| Compound | Space group | Case | Theory | Remark | Acceptor level (0/-) above E_v [eV] |
|---|---|---|---|---|---|
| Ag3SiAsO3 | R3c, #161 | Si_O | ML-r2SCAN with HSE06 band edges | further charges may be stable | 1.1 |
| RbGe3As3 | Pnma | C on As's site | ML-r2SCAN+rVV10 with HSE06 band edges | further charges may be stable | 0.1 |